However they are worded, all statements below give machine-learned estimates of the named method's results, not calculations or measurements. Some random noise has been added.

The ML-predicted r2SCAN+rVV10 result for the relaxed separation energy per unit area of an interface holding 3.7e14 O atoms per square centimetre between Fe(110) and WO3(001) (monoclinic tungsten trioxide structure) (remark: this method failed a lab check: a work of adhesion's change between two substrates) is about 0.9 J/m2.
The table lists the ML-predicted r2SCAN+rVV10 relaxed interfacial work of separation for the V(110)-on-Mn5Si3-type Ti5Si3(10-10) interface carrying F at a dose of 1.2e15 cm^-2 (remark: this method has passed no lab check, and failed one on pairs that react) as 0.9 J/m2.
The relaxed work of separation (cost per unit area of detaching the film, with the impurity on the more favourable face) for Rh(111) on Ta-ended TaN(0001) (tungsten carbide structure) with 9.6 atoms of N per square nanometre where the two meet (remark: not checked against measurements), according to ML-predicted r2SCAN, is 2.3 J/m2.
The predicted relaxed work of adhesion for Pd-ended delafossite-type PdCoO2(0001) covered first with 1.2e15 atoms/cm² of H and then with Pt(001) (remark: not checked against measurements), using ML-predicted r2SCAN, is 2.6 J/m2.
According to ML-predicted r2SCAN+rVV10, the separation energy per unit area (after relaxation, impurity kept on the side that minimizes the energy) for a layer of Ca(111) on a substrate of B-ended CuAl2-type W2B(001) with 9.7e14 atoms/cm² of Zr sandwiched between them (remark: this method has passed no lab check, and failed one on pairs that react) equals 1.8 J/m2.
